ML-DFT (r2SCAN) predicts that the (110) surface plane of Nb<sub>2</sub>Ru<sub>3</sub>Cr<sub>4</sub> (I4/mmm) has an E<sub>vac</sub> − E<sub>F</sub> of 4.54 eV. ML-DFT (r2SCAN) gives the (310) surface plane of GaCa<sub>9</sub> (I-4) an E<sub>vac</sub> − E<sub>F</sub> of 2.86 eV. ML-DFT (r2SCAN) gives the (10-11) surface plane of NaCu<sub>3</sub>Hg<sub>8</sub>Se (P6<sub>3</sub>/mmc) an E<sub>vac</sub> − E<sub>F</sub> of 4.06 eV. ML-DFT (r2SCAN) gives the (001) surface plane of Ta<sub>5</sub>Ir<sub>4</sub>Au (P4/mmm) an E<sub>vac</sub> − E<sub>F</sub> of 4.73 eV. ML-DFT (r2SCAN) predicts that the (101) surface plane of ZrLiH (P4/nmm) has an E<sub>vac</sub> − E<sub>F</sub> of 3.37 eV. ML-DFT (r2SCAN) gives the (100) surface plane of Ti<sub>2</sub>GaAl<sub>5</sub> (Pbam) an E<sub>vac</sub> − E<sub>F</sub> of 4.37 eV. ML-DFT (r2SCAN) predicts that the (310) surface of PaIn3 (Pm-3m) has an E<sub>vac</sub> − E<sub>F</sub> of 3.79 eV. ML-r2SCAN+rVV10 gives the (010) surface plane of FePdSe<sub>4</sub> (P1) an E<sub>vac</sub> − E<sub>F</sub> of 5.28 eV. ML-DFT-PBEsol gives the (10-11) surface plane of Sn<sub>2</sub>O (P-3m1) an E<sub>vac</sub> − E<sub>F</sub> of 4.30 eV. ML-DFT (r2SCAN) predicts that the (001) surface plane of Mg<sub>6</sub>PdGa<sub>3</sub> (P2<sub>1</sub>/m) has an E<sub>vac</sub> − E<sub>F</sub> of 3.79 eV. ML-DFT (r2SCAN) predicts that the (311) surface plane of Co<sub>3</sub>Si (Fm-3m) has an E<sub>vac</sub> − E<sub>F</sub> of 4.51 eV. ML-DFT (r2SCAN) gives the (010) surface of Ga3Al5Sn6SiAs9 (Cm) an E<sub>vac</sub> − E<sub>F</sub> of 4.72 eV. ML-DFT (r2SCAN) predicts that the (111) surface of Ca3Si2 (P4/mbm) has an E<sub>vac</sub> − E<sub>F</sub> of 3.01 eV. ML-DFT (r2SCAN) predicts that the (01-12) surface plane of SrCa<sub>2</sub>LaAu<sub>4</sub> (R-3m) has an E<sub>vac</sub> − E<sub>F</sub> of 2.78 eV. ML-r2SCAN+rVV10 gives the (010) surface plane of Ba<sub>2</sub>Pt<sub>2</sub>Al (Cm) an E<sub>vac</sub> − E<sub>F</sub> of 2.58 eV. ML-DFT (r2SCAN) gives the (001) surface of Ti3Ni2 (I4/mmm) an E<sub>vac</sub> − E<sub>F</sub> of 4.35 eV.